A fitted model's guesses (not first-principles results)

Zr₆SnSb in #12; ML-r²SCAN; bulk modulus B: 107 GPa
Ni₂B/Si(001) Schottky junction, with Pd segregated at the interface; ML-r2SCAN with HSE06 band edges (remark: this method failed a lab check); n-type SBH: 0.62 eV
crystalline Mo3ZrC4 on amorphous ZrO2; ML-r²SCAN (remark: a learned potential made the glass; this method failed a lab check); effective metal work function: 4.05 eV
Cr₃(VO₄)₂ in #14; ML-r2SCAN+U and PBEsol+U; high-frequency dielectric constant: 7.37
Ca2LaN2 in P-3m1, (20-21) surface; ML-r²SCAN; electron work function: 2.50 eV
AcSnBr3Cl4 in Cmcm; ML-HSE06; estimated Eg: 2.69 eV
(211)-oriented CuGe₃₂Si₃₁ surface in #215; ML-r²SCAN; E_surf: 1.37 J/m²
CuMg₂InTe₄ in #121, interchange of one Cu atom and one Mg atom, charge: 0; ML-r2SCAN+rVV10; swap energy ΔE_swap for two nearby atoms: 0.19 eV
Na4Hg4Te4BrCl3 in P1; ML-r2SCAN+rVV10; bulk modulus B: 20.0 GPa
amorphous Ge₃₈S₄₃Te₁₉; ML-r2SCAN+rVV10 (remark: a learned potential made the glass); Young's modulus E: 22.9 GPa
amorphous Hf61W22Ge10Ti7 oxide; ML-r2SCAN+rVV10 (remark: a learned potential made the glass); mass density ρm: 7.45 g cm⁻³
(111̄)-oriented CsRb(NO₃)₂ surface in #15; ML-r²SCAN; ionization potential: 5.96 eV
V in #194, vanadium vacancy hopping, path: the easiest; ML-r2SCAN on a learned potential's paths; migration energy: 0.40 eV
Fm-3m CaTe(100) on P-3m1 MgCl2(0001); ML-r2SCAN+rVV10 with HSE06 band edges; valence band offset of CaTe with respect to MgCl₂: 4.58 eV
CsTlYCl5 in C2/c; ML-HSE06; estimated Eg: 5.22 eV
BaSO₄ in #129, Ba monovacancy; ML-HSE06 (remark: further charges may be stable); trap level Et − Ev (+/0): 0.36 eV
amorphous As61Ta26Ti13 oxynitride with 37% N; ML-HSE06 (remark: a learned potential made the glass); estimated band gap including tail states: 2.90 eV
Ba₉Sr₃Sc₄Bi₄Sb₈ in #70; ML-r²SCAN; mh: 1.32 m0
Cmcm CaAg(010) on P42/nmc HfO2(101); ML-r2SCAN+rVV10 (remark: this method failed a lab check); ideal work of separation (W_sep): 1.02 J/m²
Cs₃RbAu₂H₆ in #164; ML-HSE06 with spin-orbit coupling; estimated Eg: 2.72 eV
amorphous Ti₀.₆₄Ba₀.₂₄Zr₀.₁₂O₁.₇₆; ML-r2SCAN with HSE06's shift (remark: a learned potential made the glass; this method failed a lab check); estimated Tauc optical gap: 4.35 eV
La2Cl3 in C2/m; ML-r2SCAN+rVV10 and HSE06; static εr: 10.9
half-Heusler ZrCoBi(110) on an orthorhombic MgTi₂O₅(001) substrate; ML-r2SCAN+rVV10 (remark: this method failed a lab check); ideal work of separation (W_sep): 1.43 J/m²
amorphous Ga₇Sb₆₇Se₂₆; ML-r2SCAN+rVV10 (remark: a learned potential made the glass); mass density ρm: 5.79 g cm⁻³